Machine-learning estimates, not calculations

At the ML-estimated HSE06 level, Fe interstitial [+2] in WSe2 (bulk 2H) shows a migration barrier of 1 eV. At the ML-estimated HSE06 level, the 1NN complex of an interstitial C atom with Ag substituting for Si in Si-I shows a binding energy (positive if they attract) (Fermi level at the valence band's top) of 1.21 eV. According to ML-predicted HSE06, Sc at a site normally held by Ti adjacent to Mg occupying one Ti site in anatase TiO2 (remark: shallow levels aren't counted) has a (-1/-3) level measured from the valence band maximum of 1.36 eV. At the surrogate HSE06 level, Ti on the Ga sublattice next to the As_Ga substitutional defect in β-Ga2O3 (space group C2/m) (remark: shallow levels aren't counted) shows a transition level above valence band (+3/+1) of 2.51 eV. At the ML-estimated HSE06 level, a complex of a C_O substitution and tellurium in place of one oxygen atom in zircon (ZrSiO4) (remark: shallow levels aren't counted) shows a ε(+2/+1) above the valence band maximum of 2.99 eV. At the estimated HSE06 level, a Mn_i interstitial beside substitutional Be on the Zn sublattice in ZnTe (space group F-43m) (remark: shallow levels aren't counted) shows a thermodynamic charge transition level (+1/0) from the valence band of 1.56 eV. At the surrogate HSE06 level, a nearest-neighbor pair of S in place of one O atom and a Ca atom occupying an In site in c-In2O3 shows a neutral-state association energy of 1.19 eV. According to ML-estimated HSE06, a vacancy on the Al sublattice directly beside a single Sc atom replacing Al in sapphire (Al2O3) has a binding energy of the pair in charge state +1 of 0.44 eV. At the ML-HSE06 level, a complex of a single K interstitial and a single Sc atom replacing Hf at nearest-neighbour separation in monoclinic HfO2 shows a binding energy evaluated at the conduction band's bottom of 0.24 eV. According to surrogate HSE06, the La_Zn-Y_Zn complex in InGaZnO4 (space group P2/m) (an ordered alloy) has a fixed-charge binding energy for La_Zn(+1) + Y_Zn(+1) → La_Zn–Y_Zn(+2) of -0.18 eV. At the ML-estimated HSE06 hybrid DFT level, P on Si's site next to vanadium (V, which isn't a vacancy) on Ge's site in zinc-blende SiGe (space group F-43m) (an ordered alloy) shows a binding energy (positive if they attract) (between neutral defects) of 1.89 eV. According to estimated HSE06, the first-neighbour pair formed by C at an interstitial site and the Ga_Si substitutional defect in α-quartz SiO2 (space group P3221) has a binding energy (attraction positive) for Ga_Si(-1) + C_i(-2) → Ga_Si–C_i(-3) of -1.09 eV.